Calculated results with some random noise added

compound & space group & case & functional & E$_b$ (positive = bound) for ($\mathrm{C_{N}}$–$\mathrm{Mg_{B}}$)[1+] from $\mathrm{C_{N}}$[1+] + $\mathrm{Mg_{B}}$[0] [eV] \\
\hline
BN & F$\bar{4}$3m & substitutional magnesium impurity at the boron site complexed with a substitutional carbon impurity at the nitrogen site & approximate HSE06 & 1.36 \\